Estimates, from a fitted model

ML-estimated electron effective mass [m₀]
KBeSb | 0.453
tetragonal Ga0.11P0.89O1.9091 [P42/nmc, #137] | 3.79
Pb0.9827Eu0.0173S | 0.092
cubic CoSb2.99Te0.01 [Im-3, #204] | 0.51
Cd1.15In1.7Sn0.144Si0.006S4 | 0.186
Ba3Mg15GaSb12As | 0.452
SbBr | 0.273
NbPOCl8 | 10.3
GeC | 0.376